Compound & Symmetry & System & Theory & Result \\
\hline
LiSnBr3 & R3c, #161 & (11-20) slab, from the bulk band edges & ML-HSE06 & ionization potential (IP) 6.9 eV \\
Cu3Ge & I4/mcm, #140 & (100) slab & an ML model of the study of adsorption in HSE06+D4 (starting from r2SCAN's structures) & E_ads(O) from HSE06+D4 1.0 eV \\